Q: What does ML-r2SCAN meta-GGA give for K3EuV2O8 (P-3m1, no. 164)?
A: The estimated band-gap energy is 0.64 eV.

Q: What does ML-r2SCAN+rVV10 give for the interface between Ni(001) and CoSi(110) (remark: this method failed a lab check)?
A: The ideal work of separation is 4.14 J/m^2.

Task: estimate the ML-r2SCAN meta-GGA result for GdAlSi (I41md) (remark: without LO-TO splitting).
Answer: highest phonon wavenumber at q = 0 (without LO–TO splitting) 430 cm-1

Task: estimate the ML-r2SCAN+rVV10 result for Fddd TiGe2(111) deposited on P6_3mc BeO(10-10) (remark: this method failed a lab check).
Answer: ideal work of separation 0.47 J/m^2

Q: What does ML-HSE06 hybrid DFT give for the (11-20) surface of MgZnSeS (P3m1) (from the bulk band edges)?
A: The ionisation energy is 6.48 eV.

Q: What does ML-r2SCAN+rVV10 give for amorphous Ge0.53Hf0.29Ti0.1Bi0.08O1.96 (remark: a learned potential made the glass)?
A: The formation energy per atom (E_form) is -2.44 eV/atom.

Q: What does ML-GGA-PBEsol give for Dy6CoTe2 (P-62m, no. 189)?
A: The electron-phonon resistivity at 300 K is 149 μΩ cm.

Q: What does ML-HSE06 hybrid DFT give for a (010) slab of zinc diselenite (ZnSe2O5) (Pbcn, no. 60) (from the bulk band edges)?
A: The ionisation energy is 7.81 eV.

Q: What does ML-r2SCAN meta-GGA give for VPd2Au2 (I4/mmm, no. 139)?
A: The ħω_p is 4.24 eV.

Q: What does ML-r2SCAN+rVV10 give for Fm-3m BaF2(111) deposited on P-62m SrAs(10-10) (remark: this method failed a lab check)?
A: The ideal work of separation is 0.78 J/m^2.

Task: estimate the ML-r2SCAN+rVV10 result for I-42d CuBSe2(101) deposited on Fm-3m Cu(111) (remark: this method failed a lab check).
Answer: ideal work of separation 1.67 J/m^2

Q: What does ML-HSE06 with spin–orbit coupling give for GaN/In0.375Al0.5Ga0.125N, coherently strained to (0001)-oriented GaN (remark: this method failed a lab check)?
A: The barrier height for holes going from the first layer to the second layer is -0.15 eV.

Q: What does ML-r2SCAN meta-GGA give for Ag3Br2F (I4/mmm)?
A: The CBM effective mass is 0.28 m_0.

Q: What does ML-r2SCAN meta-GGA give for lithium tungstate (Li2WO4) (I-4, no. 82)?
A: The optical dielectric constant calculated with r2SCAN is 2.73.

Task: estimate the ML-r2SCAN+rVV10 result for Mn3S4 (P6_3/m, no. 176).
Answer: ΔEf -0.91 eV/atom

Task: estimate the ML-r2SCAN meta-GGA result for ordered BaCuSb0.5As0.5 (C2/m, no. 12).
Answer: ħω_p 0.92 eV

Task: estimate the ML-r2SCAN meta-GGA result for SrNbO4 (P-1, no. 2) (T = 300 K).
Answer: lattice thermal conductivity without isotope scattering 2.83 W m⁻¹ K⁻¹

Q: What does ML-r2SCAN+rVV10 give for La6NiGe2S14 (P3, no. 143) (temperature: 300)?
A: The isotope-pure κph at room temperature, averaged over directions (BTE, r2SCAN) is 1.75 W m⁻¹ K⁻¹.

Q: What does ML-r2SCAN+U give for LaCeO3 (R-3c, no. 167)?
A: The average linear thermal expansivity at room temperature is 7.8 ppm/K.

Q: What does ML-r2SCAN+rVV10 give for the interface between CuZn(110) and LaScO3(010) (remark: this method failed a lab check)?
A: The ideal work of separation is 1.31 J/m^2.

Q: What does an ML model of a dielectric-dependent hybrid with spin–orbit coupling give for Y0.5Bi0.5ScO3/SrZr0.75Sn0.25O3, coherently strained to (001)-oriented Ba0.5Ca0.5HfO3 (remark: this method failed a lab check)?
A: The barrier height for holes going from the first layer to the second layer is 1.30 eV.

Task: estimate the ML-r2SCAN with HSE06 band edges result for TiPt8 on a GaAs(110) substrate (remark: this method failed a lab check).
Answer: n-type Schottky barrier height 0.61 eV

Q: What does ML-r2SCAN+U give for GaFeGeF6 (C2)?
A: The hole effective mass is 16.7 m_0.

Q: What does ML-r2SCAN+rVV10 with HSE06 band edges give for Fm-3m SrF2(111) on top of P6_3/mmc YCuO2(11-20)?
A: The barrier height for holes going from the film to the substrate is -4.52 eV.

Q: What does ML-r2SCAN meta-GGA give for LiAgGa2S4 (Pmn2_1, no. 31)?
A: The shear modulus G is 22.9 GPa.

Q: What does ML-r2SCAN meta-GGA give for Sr3AgBiO6 (R-3c, no. 167) (remark: without LO-TO splitting)?
A: The highest phonon wavenumber at q = 0 (without LO–TO splitting) is 577 cm-1.

Task: estimate the ML-r2SCAN+rVV10 result for P42/nmc ZrO2(001) on P-3m1 La2O2S(0001) (remark: this method failed a lab check).
Answer: ideal work of separation 1.65 J/m^2

Task: estimate the ML-r2SCAN meta-GGA result for the (110) surface of Y3Al5Cd2Cu2S15 (Pnnm).
Answer: ionisation energy 5.21 eV

Task: estimate the ML-r2SCAN meta-GGA result for ZnGe8Rh3Au24 (P-31m, no. 162).
Answer: ħω_p 4.22 eV

Q: What does ML-r2SCAN meta-GGA give for a stack with a mixed oxide of lanthanum (75%) and cerium (25%) between amorphous SiO2 and amorphous HfO2 (remark: a learned potential made the glass; this method failed a lab check; the HfO2 is largely crystalline)?
A: The Vth change is -0.578 V.

Task: estimate the ML-RPBE result for a (40-1) slab of YZn2Sn2 (C2/m, no. 12).
Answer: adsorption energy of atomic nitrogen at the GGA-RPBE level 0.01 eV

Q: What does ML-HSE06 hybrid DFT give for Rb2NaYBr6 (P2_1/c, no. 14)?
A: The estimated band-gap energy is 5.71 eV.